Learned estimates of DFT results for materials that may not exist (not first-principles results).

We ran ML-r2SCAN on the interface between crystalline Mo3AlC4 and amorphous Al2O3, with 4.5 O/nm² at the interface (remark: a learned potential made the glass) and found that its unrelaxed work of separation is 2.3 J/m². We ran ML-r2SCAN on AuBe on amorphous ZrO2 with 7 O/nm² between them (remark: a learned potential made the glass) and found that its unrelaxed work of separation is 4.4 J/m². We ran ML-r2SCAN on the interface between crystalline CuPtN2 and amorphous ZrO2 (remark: a learned potential made the glass) and found that its unrelaxed work of separation is 1.8 J/m². We ran ML-r2SCAN on the interface between MgMo and amorphous Al2O3, with 7 O/nm² at the interface (remark: a learned potential made the glass) and found that its unrelaxed work of separation is 2.5 J/m². We ran ML-r2SCAN on the interface between CoAl and amorphous ZrO2 (remark: a learned potential made the glass) and found that its unrelaxed work of separation is 2.4 J/m². We ran ML-r2SCAN on the interface between Hf3Mo and amorphous HfSiO4 (remark: a learned potential made the glass) and found that its unrelaxed work of separation is 2.9 J/m². We ran ML-r2SCAN on the interface between crystalline Mo3YN4 and amorphous HfO2, with 2 O/nm² at the interface (remark: a learned potential made the glass) and found that its unrelaxed work of separation is 3.5 J/m². We ran ML-r2SCAN on the interface between crystalline Ta3Be and amorphous ZrO2 (remark: a learned potential made the glass) and found that its unrelaxed work of separation is 3.9 J/m². When the interface between Os3Al and amorphous Al2O3 is calculated with ML-r2SCAN (remark: a learned potential made the glass), the unrelaxed work of separation is 2.1 J/m². We ran ML-r2SCAN on the interface between Ir3Al and amorphous HfO2 (remark: a learned potential made the glass) and found that its unrelaxed work of separation is 2.6 J/m². When the interface between V3Re and amorphous Al2O3 is calculated with ML-r2SCAN (remark: a learned potential made the glass), the unrelaxed work of separation is 2.9 J/m². When the interface between PtSr and amorphous SiO2 is calculated with ML-r2SCAN (remark: a learned potential made the glass), the unrelaxed work of separation is 1.7 J/m².